{"compound": "H21AuC2N21O12", "space_group": "P-1", "method": "ML-r2SCAN", "mean κ_lat at 300 K with no phonon–isotope scattering (r2SCAN phonon BTE) [W/(m K)]": 1.4}
{"compound": "ZrMo2–diamond(110) interface", "method": "ML-r2SCAN with HSE06 band edges", "remark": "this method failed a lab check", "Ec − EF at the interface [eV]": 4.3}